Machine-learning estimates, not calculations

Crystal  Method  Remark  Result
Cmc21 Si2N2O(110) on R-3m MgCN2(01-12)  ML-estimated r2SCAN+rVV10  -  interface separation energy 1.32 J m⁻²
Y<sub>6</sub>WO<sub>12</sub>(11-20) [R-3] on SrS(100) [Fm-3m]  ML-estimated r2SCAN+rVV10  -  interface separation energy 0.88 J m⁻²
WN(10-12) [P-6m2] on Ir(110) [Fm-3m]  ML-estimated r2SCAN+rVV10  -  interface separation energy 5.67 J m⁻²
Pm-3m SrTl(110) on Cmcm YSi(001)  ML-estimated r2SCAN+rVV10  -  interface separation energy 1.27 J m⁻²
Hf<sub>5</sub>Te<sub>4</sub>(110) [I4/m] on LaTaO<sub>4</sub>(100) [P2<sub>1</sub>/c]  ML-estimated r2SCAN+rVV10  this method failed a lab check: work of separation  interface separation energy 0.94 J m⁻²
AlTi<sub>4</sub>N<sub>3</sub>(0001) [P6<sub>3</sub>/mmc] on SnO<sub>2</sub>(100) [P4<sub>2</sub>/mnm]  ML-estimated r2SCAN+rVV10  this method failed a lab check: work of separation  interface separation energy 5.17 J m⁻²
Sb(0001) on a MoB<sub>2</sub>(01−12) substrate  ML-estimated r2SCAN+rVV10  this method has passed no lab check, and failed one on pairs that react  work of interfacial separation per unit area 1.38 J m⁻²
MgH<sub>2</sub>(100) [P4<sub>2</sub>/mnm] on ZnF<sub>2</sub>(100) [P4<sub>2</sub>/mnm]  ML-estimated r2SCAN+rVV10  -  interface separation energy 2.18 J m⁻²
CrB<sub>4</sub>(101) [Pnnm] on Sc<sub>2</sub>C(10-10) [P-3m1]  ML-estimated r2SCAN+rVV10  -  interface separation energy 2.32 J m⁻²
P63mc PbI2(0001) on F-43m BeS(111)B  ML-estimated r2SCAN+rVV10  -  interface separation energy 0.26 J m⁻²
Zr<sub>2</sub>Ni(110) [I4/mcm] on CdAs<sub>2</sub>(100) [I4<sub>1</sub>22]  ML-estimated r2SCAN+rVV10  this method failed a lab check: work of separation  interface separation energy 3.36 J m⁻²
Cmcm Nb2B3(010) on P31c Si3N4(10-10)  ML-estimated r2SCAN+rVV10  this method failed a lab check: work of separation  interface separation energy 3.49 J m⁻²
Y(0001) on an AlN(10−10) substrate  ML-estimated r2SCAN+rVV10  this method failed its lab check  work of interfacial separation per unit area 2.65 J m⁻²
Zn(0001) on a TiAl-ended Ti<sub>3</sub>AlN(001) substrate  ML-estimated r2SCAN+rVV10  this method has passed no lab check, and failed one on pairs that react  work of interfacial separation per unit area 2.1 J m⁻²
Nb<sub>4</sub>N<sub>5</sub>(100) [I4/m] on LiTl(100) [Pm-3m]  ML-estimated r2SCAN+rVV10  -  interface separation energy 1.91 J m⁻²
P4/nmm BiOF(001) on P-3m1 HfSe2(0001)  ML-estimated r2SCAN+rVV10  -  interface separation energy 0.26 J m⁻²
MgMoN<sub>2</sub>(10-10) [P6<sub>3</sub>/mmc] on BaI<sub>2</sub>(001) [Pnma]  ML-estimated r2SCAN+rVV10  -  interface separation energy 0.6 J m⁻²
PtO<sub>2</sub>(010) [Pnnm] on CdTe(110) [F-43m]  ML-estimated r2SCAN+rVV10  -  interface separation energy 1.55 J m⁻²
HfGe<sub>2</sub>(010) [Cmcm] on HoAs(100) [Fm-3m]  ML-estimated r2SCAN+rVV10  -  interface separation energy 1.5 J m⁻²
CoSi(100) [P2<sub>1</sub>3] on LiBr(100) [Fm-3m]  ML-estimated r2SCAN+rVV10  this method failed a lab check: work of separation  interface separation energy 0.39 J m⁻²
Ag(001) on a SrF<sub>2</sub>(110) substrate  ML-estimated r2SCAN+rVV10  this method failed a lab check: a work of adhesion's change between two substrates  work of interfacial separation per unit area 0.46 J m⁻²
W<sub>2</sub>C(101) [Pbcn] on Nb<sub>2</sub>AlC(10-10) [P6<sub>3</sub>/mmc]  ML-estimated r2SCAN+rVV10  -  interface separation energy 4.29 J m⁻²
MnAs(10-11) [P6<sub>3</sub>/mmc] on Nb<sub>5</sub>Se<sub>4</sub>(110) [I4/m]  ML-estimated r2SCAN+rVV10  -  interface separation energy 1.43 J m⁻²
YGa<sub>2</sub>(10-11) [P6/mmm] on CaSnO<sub>3</sub>(01-12) [R-3]  ML-estimated r2SCAN+rVV10  this method failed a lab check: work of separation  interface separation energy 1.75 J m⁻²
Ar(111) [Fm-3m] on AlTaO<sub>4</sub>(010) [Pbcn]  ML-estimated r2SCAN+rVV10  -  interface separation energy 0.19 J m⁻²
Imm2 Cu2GeTe3(101) on P63/mmc CuS(0001)  ML-estimated r2SCAN+rVV10  -  interface separation energy 0.91 J m⁻²
Fd-3m HfW2(111) on Fm-3m Cu(111)  ML-estimated r2SCAN+rVV10  -  interface separation energy 4.21 J m⁻²
NdSe(100) [Fm-3m] on Co<sub>2</sub>MnGa(110) [Fm-3m]  ML-estimated r2SCAN+rVV10  -  interface separation energy 2.1 J m⁻²
TiSi(001) [Pnma] on CaAgAs(10-10) [P-62m]  ML-estimated r2SCAN+rVV10  this method failed a lab check: work of separation  interface separation energy 1.85 J m⁻²
IrSi(011) [Pnma] on NiB(010) [Cmcm]  ML-estimated r2SCAN+rVV10  -  interface separation energy 2.78 J m⁻²
Fm-3m YSb(100) on Pm-3m Mg3NF3(100)  ML-estimated r2SCAN+rVV10  this method failed a lab check: work of separation  interface separation energy 1.3 J m⁻²
Rh(001) on Si-ended Mo3Si(110) (A15 structure)  ML-estimated r2SCAN+rVV10  this method has passed no lab check, and failed one on pairs that react  work of interfacial separation per unit area 4.98 J m⁻²